Task: estimate the ML-r2SCAN+rVV10 with HSE06 band edges result for Fm-3m HfO2(111) on C2/m Lu2Si2O7(010).
Answer: valence band offset (HfO2 relative to Lu2Si2O7) -0.41 eV

Task: estimate the ML-r2SCAN+rVV10 with HSE06 band edges result for high-temperature hexagonal BaAl2O4(0001)/cubic ZnTe(110).
Answer: valence band offset (BaAl2O4 relative to ZnTe) -2.67 eV

Task: estimate the ML-r2SCAN+rVV10 with HSE06 band edges result for tetragonal InGaP2(100) [zincblende (110)]/cubic CaS(100).
Answer: valence band offset (InGaP2 relative to CaS) 1.20 eV

Task: estimate the ML-r2SCAN+rVV10 with HSE06 band edges result for cubic KBr(100)/hexagonal PbI2(0001) [4H polytype].
Answer: valence band offset (KBr relative to PbI2) -0.14 eV

Task: estimate the ML-r2SCAN+rVV10 with HSE06 band edges result for tetragonal AgGaS2(101)/orthorhombic Bi2S3(100).
Answer: valence band offset (AgGaS2 relative to Bi2S3) 0.45 eV

Task: estimate the ML-r2SCAN+rVV10 with HSE06 band edges result for cubic TiNiSn(110)/tetragonal InGaAs2(001) [zincblende (100)].
Answer: valence band offset (TiNiSn relative to InGaAs2) 0.07 eV

Q: What does ML-r2SCAN+rVV10 with HSE06 band edges give for cubic CaO(100)/hexagonal Si3N4(10-10)?
A: The valence band offset (CaO relative to Si3N4) is -1.33 eV.

Q: What does ML-r2SCAN+rVV10 with HSE06 band edges give for monoclinic TaON(100)/AlIn3N4(010) (Cm) [wurtzite (11-20)]?
A: The valence band offset (TaON relative to AlIn3N4) is -0.65 eV.

Task: estimate the ML-r2SCAN+rVV10 with HSE06 band edges result for rhombohedral B6As(01-12)/tetragonal HgCdTe2(001) [zincblende (100)].
Answer: valence band offset (B6As relative to HgCdTe2) -1.06 eV

Q: What does ML-r2SCAN+rVV10 with HSE06 band edges give for trigonal SiO2(01-11)/rhombohedral LiCoO2(10-14)?
A: The valence band offset (SiO2 relative to LiCoO2) is -1.94 eV.

Task: estimate the ML-r2SCAN+rVV10 with HSE06 band edges result for R-3m MgAl2Se4(0001) on P-42m AgIn5Se8(001).
Answer: valence band offset (MgAl2Se4 relative to AgIn5Se8) 0.41 eV

Q: What does ML-r2SCAN+rVV10 with HSE06 band edges give for rhombohedral KLuS2(0001)/hexagonal BeO(10-10)?
A: The valence band offset (KLuS2 relative to BeO) is 6.17 eV.